Estimates for ideal, clean interfaces

Within ML-estimated r2SCAN+rVV10, the orthorhombic MoO3(100)/orthorhombic ZrGeTe4(010) interface is found to have an ideal work of separation of 0.25 J/m^2.